Machine-learning estimates, not calculations

compound; space group; system; functional; remark; result
zinc(II) selenide; -; Vac_Zn-mediated Zr_Zn diffusion, q=0; ML-predicted hybrid DFT (HSE06); -; migration barrier 1.62 eV
diamond cubic Si; Fd-3m; Au on Si's site next to interstitial Cu; ML-estimated hybrid DFT (HSE06); -; binding energy (positive if they attract) (Au_Si(-1) + Cu_i(+1) → Au_Si–Cu_i(0)) 0.87 eV
corundum (aluminium oxide); -; (Ga_Al + La_Al) complex; ML-hybrid DFT (HSE06); -; binding energy (positive if they attract) (Ga_Al(0) + La_Al(+2) → Ga_Al–La_Al(+2)) 0.18 eV
rutile germanium oxide; -; iron hopping between interstitial positions, q=+2; ML-predicted DFT (r2SCAN); -; migration barrier 0.67 eV
C-type yttrium(III) oxide; -; (W_Y + O_i) complex; estimated hybrid DFT (HSE06); shallow levels aren't counted; transition level above valence band (-1/-2) 4.95 eV
ordered Hf0.5Zr0.5O2; Pc, no. 7; (Fe_Hf + Ti_Hf) complex, an ordered alloy; ML-predicted hybrid DFT (HSE06); -; binding energy (positive if they attract) (Fe_Hf(+1) + Ti_Hf(+2) → Fe_Hf–Ti_Hf(+3)) -0.04 eV
hexagonal La2O3; P-3m1; Si on La's site next to interstitial N; ML-estimated hybrid DFT (HSE06); shallow levels aren't counted; transition level below conduction band (+3/+2) 3.25 eV
wurtzite GaN; P63mc; As on Ga's site next to interstitial Be; ML-predicted hybrid DFT (HSE06); -; binding energy (positive if they attract) (As_Ga(0) + Be_i(+2) + 2 e⁻ → As_Ga–Be_i(0)) 1.45 eV
InGaZnO4; P2/m; Y on Ga's site next to Zn on Ga's site, an ordered alloy; surrogate hybrid DFT (HSE06); shallow levels aren't counted; transition level below conduction band (0/-1) 2.28 eV
monoclinic zirconium oxide; -; (Co_i + O_i) complex; ML-predicted hybrid DFT (HSE06); -; binding energy (positive if they attract) (Fermi level at the conduction band's bottom) 0.11 eV
calcium difluoride; Fm-3m, no. 225; (Al_Ca + Ta_Ca) complex; ML-estimated hybrid DFT (HSE06); -; binding energy (positive if they attract) (Al_Ca(-1) + Ta_Ca(-2) → Al_Ca–Ta_Ca(-3)) 0.65 eV
rutile SnO2; P42/mnm; vacancy of O next to interstitial Mn; ML-estimated hybrid DFT (HSE06); shallow levels aren't counted; transition level above valence band (+6/+5) 0.02 eV